Surrogate-model predictions

ML-predicted DFT-HSE06 predicts that a pair made of B replacing Al and Hf replacing Al (B_Al–Hf_Al) in alpha-Al2O3 has an E_bind (isolated defects minus complex) for neutral pair from neutral constituents of 0.9 eV. ML-estimated DFT-HSE06 predicts that a pair made of Nb replacing Hf and an interstitial K atom (Nb_Hf–K_i) in monoclinic HfO2 in P21/c has an E_bind (isolated defects minus complex) for (Nb_Hf-K_i)[−1] from Nb_Hf[−1] + K_i[0] of 0.44 eV.